Estimates, from a fitted model

For each compound: ML-estimated formation enthalpy [eV/atom]; ML-estimated polycrystalline shear modulus [GPa]; ML-estimated melting point T_m [K]
Ag3Br7Hg3S, -0.49, 7.4, 590
RhAl2, -0.82, 80, 1700
CLa4O4, -2.94, 43, 2100
N7Tb4, -1.26, 90, 1900
BaMgO2, -2.96, 46, 1900
FH2, -0.98, 4.0, 120
Rb3AsS3, -1.12, 7.6, 870
Ba2Hf3Sn5Zn2, -0.50, 38, 1500
B2CdO4, -2.36, 64, 1500
Br9I2Ru, -0.26, 5.5, 390
CdDySb, -0.74, 35, 1500
monoclinic Br5GdSr (No. 15), -2.28, 12, 910
AlAu3 (Pnma), -0.27, 24, 1000
RhSc2, -0.73, 17, 1500
Ga4Hf5, -0.52, 79, 1900
BaBr6Si, -1.63, 9, 670
Ce2ScO3, -3.24, 75, 2600
K3PrO3, -2.25, 18, 1300
CF32Na10Tb6, -3.67, 26, 1000
HoRu10Mo2, -0.05, 110, 2000
lithium hafnate (Li2HfO3), -3.09, 70, 2100
CaO13Te6, -1.37, 25, 980
GdIr, -0.70, 41, 2000
MnOSc3, -1.37, 55, 1600